Estimates, from a fitted model

Columns: ML-estimated average volume per atom [Å³]; ML-estimated bulk modulus [GPa]; ML-estimated θ_D [K]; ML-estimated thermal conductivity [W m⁻¹ K⁻¹]
Sr0.4Eu0.6InCu5 | 16.30, 89, 259, 33.4
Sr6Mg23Sb | 28.6, 32.0, 299, 16.7
KRb2TlBr5Cl | 36.7, 12.9, 122, 0.408
LaSeO3F | 15.14, 68, 306, 1.75
CaHGe2S9Pb | 22.9, 28.0, 224, 0.80
TmFe6Sn6 | 16.97, 113, 340, 7.4
RbGa2Br7 | 34.2, 10.1, 123, 0.54
Ge2B6H10N7 | 10.56, 21.5, 386, 5.7
P-6m2 CsBaSiO3F | 18.34, 53, 283, 1.11
Zr6Co5.6Pt1.4Al16 | 15.41, 144, 458, 5.4
InKF4 | 15.87, 40.5, 288, 2.77
RbN4H6O5 | 10.80, 15.5, 253, 1.20
Mn2Zn5BAsO13 | 11.11, 119, 431, 2.01
CeZrCl7 | 28.4, 19.4, 192, 0.95
InH7P6AuNCl3 | 17.25, 15.7, 208, 1.27
GaAg6Te2C10NCl4 | 21.0, 19.2, 155, 0.72
La3FeAlS7 | 22.4, 62, 275, 1.32
SnTe4Ge | 32.5, 23.5, 162, 0.89
ZnTe2O5 | 14.70, 47.7, 263, 1.46
Sm5V3S6O7 | 15.61, 120, 351, 1.82
NaFeP | 16.54, 56, 377, 8.0
LiGeRu | 14.83, 96, 313, 8.9
Rb2KCoC6N6 | 19.80, 20.3, 218, 1.55
Ba5Sb3Se12I | 31.4, 29.2, 179, 0.51
P0.95Si0.05 | 21.5, 28.3, 344, 6.8
NaHg2GaTe3.2S0.8 | 29.9, 30.9, 143, 0.372
BaPtSeO6 | 14.62, 90, 314, 3.82
rubidium hexafluorotitanate (Rb2TiF6) | 16.41, 24.2, 251, 1.65
SrAlF6 | 12.29, 54, 375, 3.09
P-3 Li2TiH6O6 | 8.33, 37.7, 513, 1.83
LaPPd | 20.8, 100, 280, 3.48
MnH13O5Br4NF | 12.49, 19.9, 242, 1.03